Estimated by a model fitted to DFT

ML-estimated HSE06 predicts that a nearest-neighbor pair of an extra, interstitial F atom and Ta on the Ga site in wurtzite GaN (remark: shallow levels aren't counted) has a ε(+1/0) − E_V of 2.86 eV.
estimated HSE06 gives a nearest-neighbor pair of substitutional N on the O sublattice and a Cu_Hf substitution in monoclinic HfO2 (remark: shallow levels aren't counted) a +1/0 ionization level above the VBM of 2.22 eV.
ML-estimated HSE06 gives Hf occupying one Al site as a nearest neighbour of one Sc atom in place of a host Al atom in θ-Al2O3 in C2/m (remark: shallow levels aren't counted) a position of the +1/0 level above the VBM of 5.39 eV.
estimated HSE06 gives the Ta_Ga-V_Ga pair in beta-Ga2O3 (remark: shallow levels aren't counted) a E(0/-1) − E_VBM of 1.51 eV.
ML-estimated HSE06 gives an arsenic atom occupying a gallium site paired with sodium on the gallium site in zinc-blende GaAs (remark: shallow levels aren't counted) a ε(0/-1) above the valence band maximum of 1.07 eV.
ML-HSE06 gives an empty Zr lattice site in the first coordination shell of the Be-on-Zr substitution in HfZrO4 in Pc (an ordered alloy) (remark: shallow levels aren't counted) a -3/-4 thermodynamic level (from VBM) of 2.04 eV.
ML-HSE06 gives the Ga_Zr substitutional defect immediately neighbouring W on the Zr sublattice in monoclinic ZrO2 (remark: shallow levels aren't counted) a location of ε(-1/-2) above the valence band edge of 4.96 eV.
surrogate HSE06 gives Be on Si's site next to Sn on Si's site in α-quartz SiO2 (remark: shallow levels aren't counted) a ε(0/-1) referenced to the valence band edge of 2.45 eV.